* Mn9Cr2Au5C2N3 [#12]: ML-r2SCAN formation energy per atom -0.36 eV per atom
* ordered In0.5Al0.5Sb(1 1 2) surface [#115]: an ML model of the study of adsorption in HSE06+D4 (starting from r2SCAN's structures) oxygen adsorption energy E_ads at the HSE06-D4 level -0.17 eV
* Co21Pr2B6(1 0 0) surface [#225]: ML-r2SCAN E_surf 2.10 J m-2
* amorphous aluminum hafnium oxide (Hf/(Al+Hf) = 0.13): ML-r2SCAN+rVV10 (remark: a learned potential made the glass) per-atom formation energy -3.30 eV per atom
* MgFeGe [#62]: ML-r2SCAN αV/3 at 300 K 14.9 ppm/K
* SnSi3O8 [Cm]: ML-r2SCAN+U and HSE06 ε(0) 4.70
* amorphous Al-P-O-N (cation ratio Al:P = 94:6, N/(N+O) = 0.18): ML-r2SCAN with HSE06's shift (remark: a learned potential made the glass; this method failed a lab check) estimated Tauc gap 5.05 eV
* hexagonal K3As(10-10)/orthorhombic SrHfO3(010) interface, lattice match 2: ML-r2SCAN+rVV10 with HSE06 band edges valence-band edge of K3As above that of SrHfO3 3.36 eV
* P2OTi2 [P4/nmm]: ML-r2SCAN+rVV10 estimated electronic band gap 0.00 eV
* HfSe3O8 [#121]: ML-PBE0 formation energy per atom -1.43 eV per atom
* ErAu2/Ga2AsP(110): ML-r2SCAN interface energy 0.48 J m-2
* amorphous Ca–Te–S (10 at.% Ca, 48 at.% Te and 42 at.% S): ML-r2SCAN+rVV10 (remark: a learned potential made the glass) Young's modulus E 20.3 GPa
* orthorhombic perovskite SrNbO3(100) on top of rhombohedral BiAlO3(11-20): ML-r2SCAN+rVV10 (remark: this method failed a lab check) work per unit area to separate the interface into two free surfaces 3.12 J m-2
* C16H13FO3S(0 0 1) surface [#2], from the bulk band edges: ML-HSE06 ionisation energy 6.06 eV
* Li2RaGeS4 [#121]: ML-r2SCAN estimated electronic band gap 2.77 eV
* In0.25Ga0.75Sb/Hg0.0625Zn0.9375Te on InP(001): ML-HSE06+SOC (remark: this method failed a lab check) valence-band edge of In0.25Ga0.75Sb above that of Hg0.0625Zn0.9375Te 0.82 eV
* amorphous AlZrTiOx (Al:Zr:Ti = 46:43:11): ML-r2SCAN+rVV10 (remark: a learned potential made the glass) mass density (ρ) 4.40 g cm⁻³
* Ti5MgCu4 [#123]: ML-r2SCAN plasma frequency ωp 3.15 eV
* Zn15Hg9Se8S16(1 0 0) surface [#81]: ML-r2SCAN+rVV10 E_surf 0.54 J m-2
* InSe monolayer on a TaC(100) electrode: ML-r2SCAN+rVV10 unrelaxed separation energy per unit area 0.57 J m-2
* In0.3125Ga0.6875As0.375Sb0.625/In0.6875Ga0.3125As0.4375Sb0.5625 heterojunction (substrate: InAs(001)): ML-HSE06+SOC (remark: this method failed a lab check) conduction-band edge of In0.6875Ga0.3125As0.4375Sb0.5625 above that of In0.3125Ga0.6875As0.375Sb0.625 -0.12 eV
* FrAgZrS3 [Cmcm]: ML-r2SCAN electron band mass 0.89 m0
* Ni2CdGeS4 [Pmn21], interstitial Cu: an ML model of the study of a defect (r2SCAN, against HSE06's band edges) (remark: further charges may be stable) formation energy of the defect with the Fermi level at mid-gap, under growth conditions that favour it 1.19 eV
* BaZn4In6 [#187], vacancy-mediated barium self-diffusion, path: the easiest: ML-r2SCAN on a learned potential's paths diffusion barrier 2.53 eV
* tetragonal LaOBr(001) on top of tetragonal Ta4N5(001): ML-r2SCAN+rVV10 (remark: this method failed a lab check) work per unit area to separate the interface into two free surfaces 0.54 J m-2
* Ta solute in Ni at 650 K: ML-r2SCAN grain boundary segregation free energy -0.51 eV
* β-AlIn0.5Ga0.5O3/β-Al1.5Ga0.5O3 on β-Al0.25Ga1.75O3(001): an ML model of a dielectric-dependent hybrid+SOC (remark: this method failed a lab check) conduction-band edge of β-Al1.5Ga0.5O3 above that of β-AlIn0.5Ga0.5O3 1.18 eV
* Sr4ZrTi2W2O16 [P-1]: ML-r2SCAN estimated electronic band gap 2.65 eV
* α-In2Se3 monolayer (octahedral In down) on a NbSe2 electrode: ML-r2SCAN+rVV10 with HSE06 band edges (remark: this method failed a lab check) electron barrier height 0.34 eV
* K4MnBr6 [R-3c]: ML-r2SCAN+U+rVV10 (remark: without LO-TO splitting) highest phonon wavenumber at q = 0 (without LO–TO splitting) 179 cm-1
* Zn5Ag12Te8Au15 [#12]: ML-r2SCAN estimated electronic band gap 0.00 eV
* amorphous Co–Ba–Ti–Si (51 at.% Co, 23 at.% Ba, 18 at.% Ti and 8 at.% Si): ML-r2SCAN (remark: a learned potential made the glass; the modulus is about 15% above a fully relaxed glass's) Young's modulus E 44.8 GPa